Estimated by a model fitted to DFT

1. Pbcn Mo2C(010) on I41md TaAs(001): surrogate r2SCAN+rVV10 work of interfacial separation 4.6 J/m^2
2. PrPt2(110)/Mg(0001) stack: surrogate r2SCAN+rVV10 work of interfacial separation 2.5 J/m^2
3. ZrW2(100)/hexagonal MoS2(0001) stack: surrogate r2SCAN+rVV10 (remark: this method failed a lab check: work of separation) work of interfacial separation 1.7 J/m^2
4. Ru(0001) deposited on Ti-terminated Ti2SC(0001): surrogate r2SCAN+rVV10 (remark: this method has passed no lab check, and failed one on pairs that react) work of separation (WoS) 5.3 J/m^2
5. Fe3Al(100)/ZrSi2(001) stack: surrogate r2SCAN+rVV10 work of interfacial separation 3.4 J/m^2
6. ScAl3(111)/Nb3Si2(100) stack: surrogate r2SCAN+rVV10 work of interfacial separation 3.1 J/m^2
7. NiAl(110) deposited on Y2Si2O7(111): surrogate r2SCAN+rVV10 (remark: this method failed a lab check: a work of adhesion's change between two substrates) work of separation (WoS) 0.9 J/m^2
8. P4/mbm Hf3Ge2(111) on Pm-3m HfRu(100): surrogate r2SCAN+rVV10 work of interfacial separation 4.9 J/m^2